Values estimated by a neural network for known or invented materials.

* SiGe (Ge content 31.25%)/SiGe (Ge content 28.125%) heterojunction on a (001) Si substrate: ML-HSE06 + SOC (remark: this method failed a lab check) Ev(Si₀.₆₈₇₅Ge₀.₃₁₂₅) - Ev(Si₀.₇₁₈₇₅Ge₀.₂₈₁₂₅) 0.0 eV
* Nd3NiAlO7 (P31): ML-r²SCAN+U G 69 GPa
* Ta₂O₅(111) (B-type pentoxide structure)–Ca(111) interface: ML-r²SCAN+rVV10 with HSE06 band edges n-type SBH 0.4 eV
* YAuAl₄Si₂ (R-3m), (10-14) facet: ML-r²SCAN γ_surf 1.0 J/m²
* Si₂₄.₅Al₁₅O₃₈.₁N₂₂.₄ glass: an ML model of a learned potential mass density 2.8 g/cc
* cubic KBr(100) grown on cubic SiGe(110): ML-r²SCAN+rVV10 with HSE06 band edges Ev(KBr) - Ev(SiGe) -2.6 eV
* Cu₂Lu₂O₅ (Pna2₁), (0 0 1) facet: ML-r²SCAN+U γ_surf 1.3 J/m²
* Ba₃PtBi₃ (C2/m): ML-r²SCAN+rVV10 G 18 GPa
* amorphous Bi67Te33 oxide: ML-r²SCAN+rVV10 (remark: a learned potential made the glass) E-modulus 41 GPa
* C₁₁H₁₁FN₂O (P2₁): ML-r²SCAN+rVV10 me* 6 m_e
* monolayer GeS on As(01-12): ML-r²SCAN+rVV10 Wad (unrelaxed) 0.4 J/m²
* U (Im-3m), dilute Ti solute: ML-r²SCAN enthalpy of solution from the pure element 0.0 eV